Within ML-hybrid DFT (HSE06), Li6MgI8 (space group Fm-3m) is found to have an electronic part of the relative permittivity (ε_el) of 3.79. C9H10AsNO4 (space group P-1) was studied in ML-r2SCAN+rVV10, where its predicted bandgap energy equals 3.33 eV. Within ML-r2SCAN+rVV10, orthorhombic Pt2GaGe (space group Pmn21) is found to have a predicted bandgap energy of 0.00 eV. Within ML-DFT (r2SCAN), amorphous 66.3SiO2-18.3Ta2O5-15.4SrO (mol%) (remark: a learned potential made the glass) is found to have a predicted E_g including tail states of 3.96 eV.